Estimated by a model fitted to DFT

Within ML-r²SCAN+rVV10, P6̄m2 LiPd(101̄0)/Im3̄m W(110) is found to have a work of separation of 4.03 J/m².

P4/mmm FePt(001)/P2₁/m PbTi₃O₇(100) was studied in ML-r²SCAN+rVV10 (remark: this method failed a lab check: work of separation), where its work of separation equals 1.09 J/m².

Fm-3m ScB12(111) on Pnma ThSe2(001) was studied in ML-r²SCAN+rVV10 (remark: this method failed a lab check: work of separation), where its work of separation equals 1.66 J/m².

Fm3̄m LaS(100)/Fm3̄m NaBr(100) was studied in ML-r²SCAN+rVV10 (remark: this method failed a lab check: work of separation), where its work of separation equals 0.84 J/m².

Fm3̄m YH₂(110)/R3m RbIO₃(112̄0) was studied in ML-r²SCAN+rVV10 (remark: this method failed a lab check: work of separation), where its work of separation equals 2.41 J/m².

R3̄ Mo₃Te₄(101̄1)/Pm3̄n Nb₃Ge(100) was studied in ML-r²SCAN+rVV10, where its work of separation equals 2.43 J/m².

Within ML-r²SCAN+rVV10, Pm3̄m MgPd(100)/F4̄3m InSb(110) (remark: this method failed a lab check: work of separation) is found to have a work of separation of 2.09 J/m².

Fm3̄m Au(111)/I4/mmm TiAl₃(001) was studied in ML-r²SCAN+rVV10, where its work of separation equals 3.39 J/m².

Within ML-r²SCAN+rVV10, P6₃mc PbI₂(0001) [4H polytype]/R3̄c LaAlO₃(0001) is found to have a work of separation of 0.3 J/m².

Within ML-r²SCAN+rVV10, Fm3̄m Pt(111)/P3₁12 V₆C₅(0001) is found to have a work of separation of 5 J/m².

Fm-3m Cu(100) on I4/mmm BaO2(001) was studied in ML-r²SCAN+rVV10 (remark: this method failed a lab check: work of separation), where its work of separation equals 0.89 J/m².

Within ML-r²SCAN+rVV10, Fm-3m TaN(100) on R-3 TiNb3O6(10-11) (remark: this method failed a lab check: work of separation) is found to have a work of separation of 1.61 J/m².